Machine-learning estimates, not calculations

{"formula": "film of I4/mmm Na₂HgO₂(001) on Pm-3m Ca₃PN(100)", "xc": "estimated r²SCAN+rVV10", "work of separation per unit area [J/m^2]": 0.6}
{"formula": "film of Im-3m V(110) on Imm2 Cu₂GeTe₃(121)", "xc": "estimated r²SCAN+rVV10", "work of separation per unit area [J/m^2]": 2.8}
{"formula": "film of Pm-3n Nb₃Sn(110) on Pnma Sr₃GeO(100)", "xc": "estimated r²SCAN+rVV10", "remark": "this method failed a lab check: work of separation", "work of separation per unit area [J/m^2]": 1.9}
{"formula": "film of P6₃/mmc Ti(0001) on Fm-3m YB₁₂(111)", "xc": "estimated r²SCAN+rVV10", "work of separation per unit area [J/m^2]": 8.4}
{"formula": "film of P4/mmm Ba₂Nb₅O₉(001) on I4/mcm RbN₃(001)", "xc": "estimated r²SCAN+rVV10", "remark": "this method failed a lab check: work of separation", "work of separation per unit area [J/m^2]": 0.7}
{"formula": "Fm-3m Al(100) on I-4 Cu2ZnSnSe4(100)", "xc": "estimated r²SCAN+rVV10", "remark": "this method failed a lab check: work of separation", "work of separation per unit area [J/m^2]": 1.4}
{"formula": "film of P2₁/m V₂O₅(001) on Fd-3m ZnRh₂O₄(111)", "xc": "estimated r²SCAN+rVV10", "work of separation per unit area [J/m^2]": 1.2}
{"formula": "film of Fm-3m AcH₂(110) on Fd-3m PrMg₂(110)", "xc": "estimated r²SCAN+rVV10", "work of separation per unit area [J/m^2]": 1.5}
{"formula": "R3m KNO3(11-20) on P3121 AlPO4(0001)", "xc": "estimated r²SCAN+rVV10", "work of separation per unit area [J/m^2]": 0.8}
{"formula": "film of Pm-3m PdCu₃(111) on Fm-3m Na₂O(111)", "xc": "estimated r²SCAN+rVV10", "remark": "this method failed a lab check: work of separation", "work of separation per unit area [J/m^2]": 0.6}
{"formula": "film of Fm-3m Mg₂Ge(110) on Fm-3m RbCl(100)", "xc": "estimated r²SCAN+rVV10", "work of separation per unit area [J/m^2]": 0.3}
{"formula": "film of I4/mmm TaNi₂(001) on P4₁2₁2 Ti₅Si₄(101)", "xc": "estimated r²SCAN+rVV10", "work of separation per unit area [J/m^2]": 4.3}
{"formula": "film of Fm-3m Ca(100) on I4₁/a SrWO₄(101)", "xc": "estimated r²SCAN+rVV10", "remark": "this method failed a lab check: work of separation", "work of separation per unit area [J/m^2]": 0.8}
{"formula": "film of P6/mmm ZrB₂(10-11) on F-43m GaAs(110)", "xc": "estimated r²SCAN+rVV10", "remark": "this method failed a lab check: work of separation", "work of separation per unit area [J/m^2]": 1.7}
{"formula": "film of R-3m PtCoO₂(01-12) on Pm-3m LaCd(110)", "xc": "estimated r²SCAN+rVV10", "work of separation per unit area [J/m^2]": 2.9}
{"formula": "film of Fm-3m Ir(100) on Fm-3m ThP(100)", "xc": "estimated r²SCAN+rVV10", "work of separation per unit area [J/m^2]": 4.1}
{"formula": "film of Im-3m Fe(100) on I222 Ag₂BaSnSe₄(010)", "xc": "estimated r²SCAN+rVV10", "remark": "this method failed a lab check: work of separation", "work of separation per unit area [J/m^2]": 1.9}
{"formula": "film of P6/mmm ZrB₂(0001) on Fm-3m InTe(111)", "xc": "estimated r²SCAN+rVV10", "work of separation per unit area [J/m^2]": 2.7}
{"formula": "P42/mnm MoO2(101) on Immm Ti3B4(001)", "xc": "estimated r²SCAN+rVV10", "work of separation per unit area [J/m^2]": 3.3}
{"formula": "film of Cc Ga₂Se₃(010) on P6/mmm Li₃N(10-10)", "xc": "estimated r²SCAN+rVV10", "work of separation per unit area [J/m^2]": 1.7}
{"formula": "film of P-6m2 MoC(11-20) on P2₁/m ZrSe₃(001)", "xc": "estimated r²SCAN+rVV10", "remark": "this method failed a lab check: work of separation", "work of separation per unit area [J/m^2]": 1.4}
{"formula": "R-3m PdCoO2(01-12) on Pm-3m RuAl(100)", "xc": "estimated r²SCAN+rVV10", "work of separation per unit area [J/m^2]": 3.1}
{"formula": "film of Cmcm HfSi₂(010) on P2₁/m Ta₂Se₃(10-1)", "xc": "estimated r²SCAN+rVV10", "work of separation per unit area [J/m^2]": 1.7}
{"formula": "film of Pnma TiB(001) on P6₃/mmc YCuO₂(11-22)", "xc": "estimated r²SCAN+rVV10", "remark": "this method failed a lab check: work of separation", "work of separation per unit area [J/m^2]": 3}